crystal, space group, system, method, result
NaAg3TiS4, P-43m, at 300 K, ML-DFT (r2SCAN), κ_lat without phonon-isotope scattering 0.76 W m⁻¹ K⁻¹
GdIn3O6, "I2_12_12_1, orthorhombic", for T = 300 K, ML-DFT (r2SCAN), κ_lat without phonon-isotope scattering 8.9 W m⁻¹ K⁻¹
LiO6Si2Ti, "P-1, triclinic", for T = 300 K, ML-r²SCAN+U+rVV10, κ_lat without phonon-isotope scattering 6.0 W m⁻¹ K⁻¹
Al3Ge3Hg2KSe6, "P2_1, monoclinic", temperature: 300, ML-r²SCAN+rVV10, "κ_L (avg., isotopically pure, 300 K, r2SCAN-BTE) 0.75 W m⁻¹ K⁻¹"
F6InLiMg, "P321, trigonal", temperature: 300, ML-DFT (r2SCAN), "κ_L (avg., isotopically pure, 300 K, r2SCAN-BTE) 3.3 W m⁻¹ K⁻¹"
Al2PuCl8, C2/c, at 300 K, ML-r²SCAN+rVV10, κ_lat without phonon-isotope scattering 0.61 W m⁻¹ K⁻¹
Ca2Sb2Sr, "P1, triclinic", for T = 300 K, ML-r²SCAN+rVV10, κ_lat without phonon-isotope scattering 1.59 W m⁻¹ K⁻¹
Rb4NpO5, I4, temperature: 300, ML-DFT (r2SCAN), "κ_L (avg., isotopically pure, 300 K, r2SCAN-BTE) 1.67 W m⁻¹ K⁻¹"
Mg2CdCaS4, I-42m, -, ML-r²SCAN+rVV10, "κ_L (avg., isotopically pure, 300 K, r2SCAN-BTE) 6.7 W m⁻¹ K⁻¹"
BrClZr, "Pnnm, orthorhombic", temperature: 300, ML-r²SCAN+rVV10, "κ_L (avg., isotopically pure, 300 K, r2SCAN-BTE) 15.7 W m⁻¹ K⁻¹"
MgTeO4, P21/c, temperature: 300, ML-DFT (r2SCAN), "κ_L (avg., isotopically pure, 300 K, r2SCAN-BTE) 20.6 W m⁻¹ K⁻¹"
Be3S4Sr, "P-62c, hexagonal", -, ML-DFT (r2SCAN), "κ_L (avg., isotopically pure, 300 K, r2SCAN-BTE) 6.9 W m⁻¹ K⁻¹"
Rb2SeI6, Fm-3m, at 300 K, ML-r²SCAN+rVV10, κ_lat without phonon-isotope scattering 0.35 W m⁻¹ K⁻¹
ordered B2Se0.75S2.25, "R3, rhombohedral", for T = 300 K, ML-DFT (r2SCAN), κ_lat without phonon-isotope scattering 11.4 W m⁻¹ K⁻¹
AgAlAuGaTe4, "I-4, tetragonal", temperature: 300, ML-r²SCAN+rVV10, "κ_L (avg., isotopically pure, 300 K, r2SCAN-BTE) 0.45 W m⁻¹ K⁻¹"
ordered CdTe0.5S0.5, "Cm, monoclinic", for T = 300 K, ML-DFT (r2SCAN), κ_lat without phonon-isotope scattering 3.8 W m⁻¹ K⁻¹
Ag7Al8Hg16NaS32, "R3m, rhombohedral", -, ML-r²SCAN+rVV10, "κ_L (avg., isotopically pure, 300 K, r2SCAN-BTE) 0.36 W m⁻¹ K⁻¹"
C15H14N2O, P-1, -, ML-DFT (r2SCAN), "κ_L (avg., isotopically pure, 300 K, r2SCAN-BTE) 1.73 W m⁻¹ K⁻¹"
B6O12SZn4, "I-43m, cubic", for T = 300 K, ML-DFT (r2SCAN), κ_lat without phonon-isotope scattering 24.4 W m⁻¹ K⁻¹
Br2RuH6, Fm-3m, at 300 K, ML-DFT (r2SCAN), κ_lat without phonon-isotope scattering 2.23 W m⁻¹ K⁻¹
BiGa2O6Sc, "R-3, rhombohedral", for T = 300 K, ML-DFT (r2SCAN), κ_lat without phonon-isotope scattering 4.1 W m⁻¹ K⁻¹
Nb4O32P8PdRb3, "P1, triclinic", for T = 300 K, ML-DFT (r2SCAN), κ_lat without phonon-isotope scattering 0.91 W m⁻¹ K⁻¹
defect chalcopyrite mercury indium selenide, -, for T = 300 K, ML-r²SCAN+rVV10, κ_lat without phonon-isotope scattering 1.58 W m⁻¹ K⁻¹
Ca3Be5BC4N5, P1, at 300 K, ML-DFT (r2SCAN), κ_lat without phonon-isotope scattering 12.0 W m⁻¹ K⁻¹